Machine-learning estimates for known or invented materials (not first-principles results):

amorphous SiO2/HfO2 with an oxide layer of 50% Dy and 50% Ti was studied in ML-r2SCAN meta-GGA (remark: a learned potential made the glass; this method failed a lab check; the HfO2 is largely crystalline), where its threshold-voltage change (ΔV$_{TH}$) equals -0.193 V. Within ML-r2SCAN meta-GGA, amorphous SiO$_{2}$/HfO$_{2}$ with a mixed-oxide dipole layer (75% Ti, 25% Ca) (remark: a learned potential made the glass; this method failed a lab check; the HfO2 is largely crystalline) is found to have a threshold-voltage change (ΔV$_{TH}$) of -0.266 V. Within ML-r2SCAN meta-GGA, amorphous SiO$_{2}$/HfO$_{2}$ with a mixed-oxide dipole layer (50% Bi, 50% Rb) (remark: a learned potential made the glass; this method failed a lab check; the HfO2 is largely crystalline) is found to have a threshold-voltage change (ΔV$_{TH}$) of -1.466 V. amorphous SiO2/HfO2 with an oxide layer of 50% Ca and 50% Pb was studied in ML-r2SCAN meta-GGA (remark: a learned potential made the glass; this method failed a lab check; the HfO2 is largely crystalline), where its threshold-voltage change (ΔV$_{TH}$) equals -0.888 V. amorphous SiO$_{2}$/HfO$_{2}$ with a mixed-oxide dipole layer (50% Nd, 50% Gd) was studied in ML-r2SCAN meta-GGA (remark: a learned potential made the glass; this method failed a lab check; the HfO2 is largely crystalline), where its threshold-voltage change (ΔV$_{TH}$) equals -0.525 V. Within ML-r2SCAN meta-GGA, amorphous SiO2/HfO2 with an oxide layer of 50% Sc and 50% Ga (remark: a learned potential made the glass; this method failed a lab check; the HfO2 is largely crystalline) is found to have a threshold-voltage change (ΔV$_{TH}$) of -0.032 V. Within ML-r2SCAN meta-GGA, amorphous SiO$_{2}$/HfO$_{2}$ with a mixed-oxide dipole layer (75% Ho, 25% Na) (remark: a learned potential made the glass; this method failed a lab check; the HfO2 is largely crystalline) is found to have a threshold-voltage change (ΔV$_{TH}$) of -0.773 V. an amorphous SiO$_{2}$/HfO$_{2}$ gate stack with ThO_x dipole layer was studied in ML-r2SCAN meta-GGA (remark: a learned potential made the glass; this method failed a lab check; the HfO2 is largely crystalline), where its threshold-voltage change (ΔV$_{TH}$) equals -0.413 V. Within ML-r2SCAN meta-GGA, amorphous SiO$_{2}$/HfO$_{2}$ with a mixed-oxide dipole layer (75% Lu, 25% Sc) (remark: a learned potential made the glass; this method failed a lab check; the HfO2 is largely crystalline) is found to have a threshold-voltage change (ΔV$_{TH}$) of -0.216 V. amorphous SiO2/HfO2 with an oxide layer of 75% Ra and 25% Ba was studied in ML-r2SCAN meta-GGA (remark: a learned potential made the glass; this method failed a lab check; the HfO2 is largely crystalline), where its threshold-voltage change (ΔV$_{TH}$) equals -1.224 V. Within ML-r2SCAN meta-GGA, amorphous SiO$_{2}$/HfO$_{2}$ with a mixed-oxide dipole layer (75% Rb, 25% Po) (remark: a learned potential made the glass; this method failed a lab check; the HfO2 is largely crystalline) is found to have a threshold-voltage change (ΔV$_{TH}$) of -1.803 V. SiO$_{2}$/HfO$_{2}$ (amorphous, dipole layer: Ta oxide, cation dose: 3.6×10¹⁴/cm²) was studied in ML-r2SCAN meta-GGA (remark: a learned potential made the glass; this method failed a lab check; the HfO2 is largely crystalline), where its threshold-voltage change (ΔV$_{TH}$) equals -0.220 V. amorphous SiO2/HfO2 with an oxide layer of 75% Sc and 25% Lu was studied in ML-r2SCAN meta-GGA (remark: a learned potential made the glass; this method failed a lab check; the HfO2 is largely crystalline), where its threshold-voltage change (ΔV$_{TH}$) equals -0.145 V. amorphous SiO$_{2}$/HfO$_{2}$ with a mixed-oxide dipole layer (75% W, 25% Pr) was studied in ML-r2SCAN meta-GGA (remark: a learned potential made the glass; this method failed a lab check; the HfO2 is largely crystalline), where its threshold-voltage change (ΔV$_{TH}$) equals -0.310 V. amorphous SiO$_{2}$/HfO$_{2}$ with a mixed-oxide dipole layer (50% Al, 50% Sn) was studied in ML-r2SCAN meta-GGA (remark: a learned potential made the glass; this method failed a lab check; the HfO2 is largely crystalline), where its threshold-voltage change (ΔV$_{TH}$) equals 0.047 V. amorphous SiO$_{2}$/HfO$_{2}$ with a mixed-oxide dipole layer (75% Th, 25% Mo) was studied in ML-r2SCAN meta-GGA (remark: a learned potential made the glass; this method failed a lab check; the HfO2 is largely crystalline), where its threshold-voltage change (ΔV$_{TH}$) equals -0.314 V.